Estimates for ideal, clean interfaces

When Mo (110) on top of InVO<sub>4</sub> (001) is calculated with ML-r2SCAN+rVV10 (remark: this method failed a lab check: work of separation), the work of separation is 2.6 J/m².
When Ir<sub>3</sub>Si (101) on top of NbBO<sub>4</sub> (110) is calculated with ML-r2SCAN+rVV10 (remark: this method failed a lab check: work of separation), the work of separation is 1.8 J/m².
When PdTe<sub>2</sub> (0001) on top of PbO (100) is calculated with ML-r2SCAN+rVV10 (remark: this method failed a lab check: work of separation), the work of separation is 0.4 J/m².
We ran ML-r2SCAN+rVV10 on Ir<sub>3</sub>Si (110) on top of InTe (111) and found that its work of separation is 2.5 J/m².
We ran ML-r2SCAN+rVV10 on NbGa<sub>3</sub> (001) on top of ZnAl<sub>2</sub>O<sub>4</sub> (100) (remark: this method failed a lab check: work of separation) and found that its work of separation is 1.4 J/m².
When RbLuS<sub>2</sub> (10-11) on top of Sm<sub>2</sub>O<sub>2</sub>S (01-11) is calculated with ML-r2SCAN+rVV10, the work of separation is 0.6 J/m².
When P63/mmc Ti(0001) on I4/mcm RbN3(001) is calculated with ML-r2SCAN+rVV10 (remark: this method failed a lab check: work of separation), the work of separation is 2.6 J/m².
When NbAu<sub>2</sub> (11-20) on top of Ni<sub>2</sub>Ge (100) is calculated with ML-r2SCAN+rVV10, the work of separation is 3.1 J/m².